Machine-learning estimates for materials that may not exist (not simulated directly).

We ran ML-r2SCAN+rVV10 with HSE06 band edges on SnO(001)/Ba<sub>2</sub>NF(0001) and found that its valence band step from Ba<sub>2</sub>NF to SnO is 0.21 eV.

When Ag<sub>2</sub>O<sub>3</sub>(010)/Sb<sub>2</sub>Te<sub>3</sub>(0001) is calculated with ML-r2SCAN+rVV10 with HSE06 band edges, the valence band step from Sb<sub>2</sub>Te<sub>3</sub> to Ag<sub>2</sub>O<sub>3</sub> is -1.43 eV.

We ran ML-r2SCAN+rVV10 with HSE06 band edges on LaBO<sub>3</sub>(100)/ThSiO<sub>4</sub>(110) and found that its valence band step from ThSiO<sub>4</sub> to LaBO<sub>3</sub> is 0.46 eV.

We ran ML-r2SCAN+rVV10 with HSE06 band edges on Rb<sub>2</sub>ZnCl<sub>4</sub>(001)/SrTiO<sub>3</sub>(110) and found that its valence band step from SrTiO<sub>3</sub> to Rb<sub>2</sub>ZnCl<sub>4</sub> is -1.37 eV.

We ran ML-r2SCAN+rVV10 with HSE06 band edges on P42/nmc HfO2(001) on R-3m GeSb2Te4(0001) and found that its valence band step from GeSb<sub>2</sub>Te<sub>4</sub> to HfO<sub>2</sub> is -4.09 eV.

When P63mc ZnS(10-10) [4H polytype] on Pm-3m BaSnO3(100), fit 4 is calculated with ML-r2SCAN+rVV10 with HSE06 band edges, the valence band step from BaSnO<sub>3</sub> to ZnS is 1.09 eV.

We ran ML-r2SCAN+rVV10 with HSE06 band edges on Li<sub>2</sub>Se(110)/Sc<sub>2</sub>O<sub>2</sub>S(0001), lattice match 2 and found that its valence band step from Sc<sub>2</sub>O<sub>2</sub>S to Li<sub>2</sub>Se is 0.53 eV.

We ran ML-r2SCAN+rVV10 with HSE06 band edges on BaAgSb(10-10)/CuGaS<sub>2</sub>(110), lattice match 2 and found that its valence band step from CuGaS<sub>2</sub> to BaAgSb is 1.47 eV.